Surrogate-model predictions

When Bi on Ge's site next to interstitial N in diamond-cubic Ge (Fd-3m) is calculated with estimated DFT-HSE06, the binding energy (positive if they attract) (between neutral defects) is 0.95 eV.
We ran estimated DFT-HSE06 on In-site W next to Zn-site Fe in InGaZnO4 (indium gallium zinc oxide) (P2/m, No. 10) (ordered alloy) (remark: shallow levels aren't counted) and found that its transition level above valence band (+3/+2) is 1.92 eV.
When O-site N next to O-site N in HfO2 (hafnium dioxide) (Pca21, No. 29) is calculated with estimated DFT-HSE06, the binding energy (positive if they attract) (Fermi level at the conduction band's bottom) is -0.22 eV.
We ran ML-DFT-r2SCAN on Mn hopping between interstitial positions in AlN (aluminium nitride) (P63mc, No. 186) (wurtzite, q = +3) and found that its migration barrier is 2.22 eV.
When Si-site Mg next to Si-site Lu in β-trisilicon tetranitride (P63/m, No. 176) is calculated with ML-DFT-HSE06, the binding energy (positive if they attract) (Lu_Si(0) + Mg_Si(-1) → Lu_Si–Mg_Si(-1)) is 0.64 eV.
We ran estimated DFT-r2SCAN on As hopping between interstitial positions in ZrO2 (zirconium oxide) (P21/c, No. 14) (monoclinic, q = +3) and found that its migration barrier is 3.04 eV.
When Si-site Mg next to C-site F in 4H-carborundum is calculated with ML-predicted DFT-HSE06, the binding energy (positive if they attract) (between neutral defects) is 5.74 eV.
We ran surrogate DFT-HSE06 on a vacancy on the O sublattice next to O-site S in cuprite (dicopper oxide) and found that its binding energy (positive if they attract) (Fermi level at the valence band's top) is 0.19 eV.
When Ga on Al's site next to interstitial K in alpha-Al2O3 (R-3c) is calculated with surrogate DFT-HSE06 (remark: shallow levels aren't counted), the transition level above valence band (+1/-1) is 6.71 eV.
When an interstitial H atom next to an interstitial Cu atom in wurtzite gallium mononitride (P63mc, No. 186) is calculated with estimated DFT-HSE06, the binding energy (positive if they attract) (Cu_i(+1) + H_i(+1) → Cu_i–H_i(+2)) is -0.1 eV.
We ran surrogate DFT-HSE06 on Ti on Si's site next to interstitial Cu in diamond cubic Si (Fd-3m) (remark: shallow levels aren't counted) and found that its transition level above valence band (+1/0) is 1.01 eV.
We ran ML-estimated DFT-r2SCAN on Br hopping between interstitial positions in SnO2 (tin(IV) oxide) (P42/mnm, No. 136) (rutile, q = +1) and found that its migration barrier is 0.49 eV.